# Neural-network predictions for materials that may not exist

ScPtS [#156] | ML-DFT (r2SCAN) | DOS(EF): 0.458 per eV per atom
WNbB₂ [#119] | ML-DFT (r2SCAN) | DOS(EF): 0.311 per eV per atom
Sc₂Ca₃ [#166] | ML-DFT (r2SCAN) | DOS(EF): 0.81 per eV per atom
MoSc₃Ni₂ [#123] | ML-DFT (r2SCAN) | DOS(EF): 0.72 per eV per atom
Ba2Co2Sn3SbPd2 [Cmmm] | ML-DFT (r2SCAN) | DOS(EF): 0.417 per eV per atom
AcAu₂ [#191] | ML-r2SCAN+rVV10 | DOS(EF): 0.579 per eV per atom
ScZn₁₂NiAg₈ [#123] | ML-DFT (r2SCAN) | DOS(EF): 0.335 per eV per atom
Ba₃Pt₃Sc₈ [#71] | ML-DFT (r2SCAN) | DOS(EF): 0.83 per eV per atom
Mg₈RuBi₂ [#119] | ML-DFT (r2SCAN) | DOS(EF): 0.314 per eV per atom
Ca₃CuSi₃ [#12] | ML-DFT (r2SCAN) | DOS(EF): 0.261 per eV per atom
Ba2Ge3Mo3Ir3W4 [P21/m] | ML-DFT (r2SCAN) | DOS(EF): 0.425 per eV per atom
Ce₂Pt₉B₁₆ [#71] | ML-DFT (r2SCAN) | DOS(EF): 0.304 per eV per atom
MnGa₄BaSe₈ [#160] | ML-r2SCAN+rVV10 | DOS(EF): 0.0547 per eV per atom
Sb₆MoFe [#139] | ML-DFT (r2SCAN) | DOS(EF): 0.282 per eV per atom
Sr₃Rh₇Si₂ [#166] | ML-DFT (r2SCAN) | DOS(EF): 0.594 per eV per atom
Y6NiRe5 [Ibam] | ML-DFT (r2SCAN) | DOS(EF): 0.72 per eV per atom